Mg0.08Mn0.185Al2Zn0.555Fe0.18O4 — ML-estimated elastic constant C44: 130 gigapascals
Sr2GaAgS4 — ML-estimated elastic constant C44: 33 gigapascals